Properties predicted by machine learning for known or invented materials.

| Formula | Space group | Method | Formation energy [eV atom⁻¹] |
|---|---|---|---|
| TiIr$_{2}$Au | Pmmn, #59 | ML-r²SCAN | -0.51 |
| ZnBe$_{3}$Te$_{4}$ | Pmn2$_{1}$, #31 | ML-r²SCAN | -0.48 |
| Lu$_{3}$V$_{10}$Co$_{12}$B$_{24}$ | P6$_{3}$mc, #186 | ML-r²SCAN | -0.60 |
| CsK$_{2}$AgS$_{2}$ | Pnnm, #58 | ML-r2SCAN+rVV10 | -1.05 |
| LaZr$_{2}$In$_{3}$N$_{6}$ | I4mm, #107 | ML-r²SCAN | -0.85 |
| LiAl$_{3}$O$_{6}$ | P2$_{1}$/m, #11 | ML-r²SCAN | -2.76 |
| Zr$_{4}$TiN$_{6}$ | Cmcm, #63 | ML-r²SCAN | -1.84 |
| Sr$_{4}$RuO$_{6}$ | R-3c, #167 | ML-r²SCAN | -2.58 |
| CsRbGe2Pb2O7 | P-1 | ML-r²SCAN | -1.72 |
| K$_{2}$Nd$_{2}$SeO$_{3}$ | R-3m, #166 | ML-r²SCAN | -2.67 |
| Cu$_{8}$Ga$_{7}$MoO$_{16}$ | P1, #1 | ML-r²SCAN | -1.34 |
| monoclinic UBa2Rb3Se6 | C2/m | ML-r2SCAN+rVV10 | -1.80 |